Rough figures, taken from calculations and perturbed at random

When a carbon–copper defect pair (C_O–Cu_i) in alpha-alumina is calculated with approximate DFT-HSE06 (remark: the host may rearrange around C_O–Cu_i(+3); a level of C_O–Cu_i may be missing), the (3+/+) transition level below the conduction band is 5.89 eV.